Machine-learning estimates, not calculations

| crystal | theory | remark | work of separation [J/m²] |
|---|---|---|---|
| P63/mmc Mg(10-10) on Fm-3m Cs2GeF6(111) | surrogate r²SCAN+rVV10 | this method failed a lab check: work of separation | 0.27 |
| FeNi3 (111) (Pm-3m)/TaGe2 (0001) (P6222) interface | surrogate r²SCAN+rVV10 | - | 3.87 |
| R-3c Ti2O3(11-20) on P63/mmc Ti(0001) | surrogate r²SCAN+rVV10 | - | 3.5 |
| HoRh (110) (Pm-3m)/CaIn2P2 (10-10) (P63/mmc) interface | surrogate r²SCAN+rVV10 | this method failed a lab check: work of separation | 1.54 |
| Mg3Sb2 (10-11) (P-3m1)/BaS3 (100) (P-421m) interface | surrogate r²SCAN+rVV10 | - | 0.6 |
| NbP (001) (I41md)/Y2Si2O7 (110) (C2/m) interface | surrogate r²SCAN+rVV10 | this method failed a lab check: work of separation | 2.03 |
| Pt (111) (Fm-3m)/Cs2ZrCl6 (100) (Fm-3m) interface | surrogate r²SCAN+rVV10 | this method failed a lab check: work of separation | 0.32 |
| Pnnm Pd2B(010) on P63/mmc Mg(10-10) | surrogate r²SCAN+rVV10 | - | 2.54 |
| YGa2 (11-20) (P6/mmm)/Na (110) (Im-3m) interface | surrogate r²SCAN+rVV10 | - | 1.18 |
| PtTe2 (0001) (P-3m1)/Li2Te (111) (Fm-3m) interface | surrogate r²SCAN+rVV10 | this method failed a lab check: work of separation | 0.32 |
| Tl (0001)/PtCoO2 (01−12) stack | surrogate r²SCAN+rVV10 | this method has passed no lab check, and failed one on pairs that react | 1.31 |
| Mo3Te4 (10-11) (R-3)/Nb2Se3 (10-1) (P21/m) interface | surrogate r²SCAN+rVV10 | - | 0.38 |
| RuB2 (110) (Pmmn)/ZnSe (110) (F-43m) interface | surrogate r²SCAN+rVV10 | this method failed a lab check: work of separation | 1.33 |
| Ga (001) (Cmce)/La2SiO5 (100) (P21/c) interface | surrogate r²SCAN+rVV10 | this method failed a lab check: work of separation | 0.82 |
| TiGa3 (001) (I4/mmm)/Fe2B (001) (I4/mcm) interface | surrogate r²SCAN+rVV10 | - | 4.38 |
| ScB2 (10-11) (P6/mmm)/YPtSb (100) (F-43m) interface | surrogate r²SCAN+rVV10 | this method failed a lab check: work of separation | 2.62 |
| V (110)/B-terminated TiB2 (0001) stack | surrogate r²SCAN+rVV10 | this method has passed no lab check, and failed one on pairs that react | 7.15 |
| Pnnm PtGe2(010) on Fddd TiSi2(111) | surrogate r²SCAN+rVV10 | - | 2.09 |
| I4/mmm ZrH2(101) on P4/mmm TiAl(101) | surrogate r²SCAN+rVV10 | - | 2.74 |
| TiO2 (100) (P42/mnm)/InAs (110) (F-43m) interface | surrogate r²SCAN+rVV10 | - | 0.3 |
| NdZn (100) (Pm-3m)/NbPd3 (101) (I4/mmm) interface | surrogate r²SCAN+rVV10 | - | 3.59 |
| FeSi (100) (P213)/CaSe (100) (Fm-3m) interface | surrogate r²SCAN+rVV10 | - | 1.67 |
| NbSe2 (0001) (P63/mmc)/B6As (01-12) (R-3m) interface | surrogate r²SCAN+rVV10 | this method failed a lab check: work of separation | 1.26 |
| Hf2Ge (101) (I4/mcm)/Mo (110) (Im-3m) interface | surrogate r²SCAN+rVV10 | - | 4.33 |
| Bi (0001) (R-3m)/CoAl (100) (Pm-3m) interface | surrogate r²SCAN+rVV10 | - | 2.62 |
| P63/mcm Ta5N6(0001) on Cmcm ZrSi2(010) | surrogate r²SCAN+rVV10 | - | 3.19 |
| Al (111) (Fm-3m)/PdHg (101) (P4/mmm) interface | surrogate r²SCAN+rVV10 | - | 2.36 |
| FeRh (100) (Pm-3m)/CaTi2O4 (001) (Cmcm) interface | surrogate r²SCAN+rVV10 | - | 2.64 |
| TiTe2 (0001) (P-3m1)/ScPO4 (100) (I41/amd) interface | surrogate r²SCAN+rVV10 | this method failed a lab check: work of separation | 0.23 |
| Fe (110) (Im-3m)/TaAs2 (10-1) (C2/m) interface | surrogate r²SCAN+rVV10 | - | 2.71 |
| NbRh3 (100) (Pm-3m)/KCl (100) (Fm-3m) interface | surrogate r²SCAN+rVV10 | this method failed a lab check: work of separation | 0.6 |
| Pnma TiB(001) on Pmn21 AgCd2GaS4(100) | surrogate r²SCAN+rVV10 | this method failed a lab check: work of separation | 2.55 |